{"compound": "I4/mmm La2O2Te(102) on Pna21 MgGeN2(010)", "method": "ML-r2SCAN+rVV10 with HSE06 band edges", "hole barrier from the film into the substrate [eV]": 1.71}
{"compound": "orthorhombic PbCl2(100)/rhombohedral NaLuS2(10-14) interface", "method": "ML-r2SCAN+rVV10 with HSE06 band edges", "hole barrier from the film into the substrate [eV]": -1.44}
{"compound": "orthorhombic Sr2Si(001)/tetragonal CuBSe2(103) interface", "method": "ML-r2SCAN+rVV10 with HSE06 band edges", "hole barrier from the film into the substrate [eV]": 0.73}
{"compound": "F-43m LiZnP(110) on P63/mmc MoS2(0001)", "method": "ML-r2SCAN+rVV10 with HSE06 band edges", "hole barrier from the film into the substrate [eV]": 0.91}